Machine-learning estimates, not calculations

- alumina in C2/m, diffusion of O-site Se via O vacancies, θ-phase, charge state +2: ML-estimated HSE06 hybrid DFT migration barrier 2.68 eV
- gallium nitride, Zr_Ga–Cl_N: surrogate HSE06 hybrid DFT complex binding energy for (Cl_N–Zr_Ga)⁺¹ from Cl_N⁰ + Zr_Ga⁺¹ (positive means attraction) 0.24 eV
- monoclinic hafnium oxide, Li_i–Y_Hf: ML-HSE06 hybrid DFT complex binding energy for (Y_Hf–Li_i)⁻¹ from Y_Hf⁻¹ + Li_i⁰ (positive means attraction) 0.17 eV
- aluminum nitride, O_i–Hf_Al: ML-predicted HSE06 hybrid DFT (remark: shallow levels aren't counted) E(−1/+1) - E_VBM 2.43 eV